ML-r2SCAN with HSE06's shift gives a-Si0.74Na0.26OxNy (N/(N+O) = 0.3) (remark: a learned potential made the glass; this method failed a lab check) a predicted Tauc gap of 5.3 eV.
ML-r2SCAN+rVV10 predicts that a-La2O3-In2O3-SiO2 (32.5 mol% In2O3 and 24.6 mol% SiO2, balance La2O3) (remark: a learned potential made the glass) has an elastic modulus (E) of 83 GPa.
ML-hybrid DFT (HSE06) gives Na2BaCr2O8 (R-3m) an ε_inf of 3.1.
ML-DFT (r2SCAN) predicts that Mg7Hg(O2)8(011) (P1) has a γ_surf of 0.8 J/m².
ML-DFT (r2SCAN) predicts that Zr12Au4C9Bi6 (C2/m) has an ω_p of 3.3 eV.
ML-r2SCAN+rVV10 with HSE06 band edges predicts that Te2O5(001) with an YCo5(0001) overlayer (remark: this method failed a lab check) has an electron injection barrier of 0.5 eV.
ML-DFT (r2SCAN) gives K3Sr4Ce4Ga3O19(130) (C2/c) an ionization energy of 4.3 eV.
ML-r2SCAN+rVV10 gives InAl3Te6 (P31) an average LTC at 300 K excluding isotope scattering, from r2SCAN Boltzmann transport calculations of 2.0 W/mK.